Approximate values from a learned model for known or invented materials

formula & space group & case & theory & remark & result \\
\hline
tetragonal Ag2MnSe4Si & No. 82 & - & ML-r²SCAN & - & hole mass 1.78 m_e \\
hexagonal NdRh6Sb4(20-21) surface & No. 187 & - & ML-r2SCAN+rVV10 & - & work function 4.26 eV \\
Pt(111) on GeO2(100) (rutile structure) & - & - & ML-r2SCAN+rVV10 with HSE06 band edges & - & electron barrier 0.17 eV \\
Zr3Ru4Ga4 & I-43m & (110) surface & ML-r²SCAN & - & surface energy 1.82 J/m² \\
orthorhombic Mg2NiPt5 & No. 55 & - & ML-r²SCAN & - & plasma frequency 4.54 eV \\
hexagonal Ag2Ge3O9Ti & No. 176 & - & ML-r²SCAN & - & mean electron mass 0.63 electron masses \\
rhombohedral O3RbTa & No. 160 & missing O atom (VO) & ML-r2SCAN with HSE06 band edges & further charges may be stable & transition level above valence band (+1/0) 3.90 eV \\
rhombohedral K2Lu2PuS6 & No. 146 & - & ML-r2SCAN+rVV10 & - & hole mass 2.05 m_e \\
cubic ordered In0.75Ga0.25P & No. 215 & substitutional Sc on the Ga site (ScGa), growth conditions giving the lowest defect formation energy & ML-r2SCAN with HSE06 band edges & further charges may be stable & formation energy with Fermi level in mid gap 1.06 eV \\
Fe(110)–monolayer MoS2 interface & - & - & ML-r2SCAN+rVV10 & - & unrelaxed work of separation 1.63 J/m² \\
tetragonal CNSm4Zn16 & No. 123 & - & ML-r²SCAN & - & shear modulus 50 GPa \\
monoclinic AsCdCs4Sb & No. 9 & - & ML-HSE & - & electronic permittivity 5.49 \\
orthorhombic GaSi3Sr4 & No. 25 & - & ML-r²SCAN & - & estimated band gap 0.00 eV \\
MgN2·6H2O & C2/m & (010) surface & ML-r2SCAN+rVV10 & - & surface energy 0.31 J/m² \\
amorphous silicon lanthanum tantalum oxynitride (Si0.65La0.29Ta0.06O1.169N0.477) & - & - & ML-r²SCAN & a learned potential made the glass & estimated gap with tail states 3.17 eV \\
a-S0.72Si0.28 & - & - & ML-r2SCAN+rVV10 & a learned potential made the glass & formation energy -0.55 eV/atom \\
BaC2O2N4·3H2O & Pnma & - & ML-HSE06+D3 & - & energy of formation -0.92 eV per atom \\
O-terminated diamond(111)–GdSi interface & - & - & ML-r²SCAN & - & interface energy -5.65 J/m² \\
orthorhombic Al6As4RbTe8Tl(010) surface & No. 44 & - & ML-r2SCAN+rVV10 & - & surface energy 0.33 J/m² \\
monoclinic Li3O6RhTl2(110) surface & No. 12 & - & ML-r2SCAN+rVV10 & - & surface energy 0.98 J/m² \\
monoclinic AsRuS(010) surface & No. 14 & - & ML-r2SCAN+rVV10 & - & ionization potential 5.20 eV \\
amorphous Ge16As11Ga3Te24S46 & - & - & an ML model of a learned potential & - & density 3.71 g/cm³ \\
CsLi2Au4 & P4/mmm & - & ML-r²SCAN & - & energy of formation -0.34 eV per atom \\
orthorhombic Au14CrZn(011) surface & No. 38 & - & ML-r²SCAN & - & work function 4.97 eV \\